# Properties predicted by machine learning for known or invented materials (not simulated directly)

## Sr (001)/TiSi2 (010) (C54 type) interface
ML-r2SCAN+rVV10 results
remark: this method failed a lab check
work of separation: 1.59 J/m²